These calculated values have been blurred a little, so none is exact

[approximate HSE06] 4H-SiC, F on C's site next to a vacancy of Si (remark: v_Si can rearrange into a lower defect): binding energy (positive if they attract) (F_C(+1) + v_Si(0) → F_C–v_Si(+1)) = 4.28 eV
[approximate HSE06] polar orthorhombic HfO2, Si on Hf's site next to interstitial O: pair binding energy at total charge -2 = 1.39 eV
[approximate HSE06] sapphire (Al2O3), Zn on the Al sublattice immediately neighbouring the Zn-on-Al substitution: energy lowering upon pairing, Zn_Al(0) + Zn_Al(+1) → Zn_Al–Zn_Al(+1) = 0.31 eV
[approximate HSE06] α-GaN, C_Ga-S_N pair: binding energy (positive if they attract) (C_Ga(+1) + S_N(+1) + e⁻ → C_Ga–S_N(+1)) = 1.27 eV